ML estimates for materials that may not exist:

ML-r2SCAN+rVV10 run on (0001) SbPt2As7F24 surface in R3m finished: ionization potential = 6.95 eV
ML-PBEsol with spin–orbit coupling run on Ni3Zn5Ti8Sr3 in P3 finished: intrinsic resistivity at 300 K = 137 micro-ohm cm
ML-r2SCAN+rVV10 run on (10-1) In6Cs2P4H3F3 surface in P2/c finished: ionization potential = 4.34 eV
ML-r2SCAN and HSE06 run on NdEr4Al9Zn2O23 in P21/c finished: static εr = 13.0
ML-DFT-HSE06 run on BaEr2PdO5 in P4/mbm finished: high-frequency dielectric constant = 4.69
ML-DFT-r2SCAN run on Na2W2O7 in P-1, (010) surface, from the bulk band edges finished: ionization potential = 7.12 eV
ML-DFT-HSE06 run on C8H10O3 in P-1 finished: high-frequency dielectric constant = 2.66
ML-RPBE run on (010) Ga3In2Sr3 surface in Cmcm finished: DFT-RPBE adsorption energy E_ads of N = 0.04 eV
ML-r2SCAN with HSE06 band edges run on ScIr on a GaN(0001) substrate (remark: this method failed a lab check) finished: n-type barrier height = 0.64 eV
ML-DFT-r2SCAN run on Gd2TaO5 in P21 finished: hole effective mass mh* = 3.7 mₑ
ML-DFT-r2SCAN run on RuMgGeN in P4/nmm finished: bulk elastic modulus = 154 GPa
ML-r2SCAN+rVV10 with HSE06 band edges run on Pt(100)/1L-BiOCl contact (remark: this method failed a lab check) finished: n-type barrier height = 0.16 eV
ML-DFT-r2SCAN run on (010) sodium lutetium fluoride surface in Cmcm, from the bulk band edges finished: ionization potential = 8.16 eV
ML-HSEsol run on AlIn2As3 in C2 (remark: without LO-TO splitting) finished: highest-frequency Γ mode without LO–TO splitting = 361 cm^-1
ML-r2SCAN+U run on NiBO3 in R-3c finished: formation energy from the elements = -1.79 eV/atom
ML-DFT-r2SCAN run on K8Ba2I9Br3 in P21, (10-1) surface finished: specific surface energy = 0.14 J m⁻²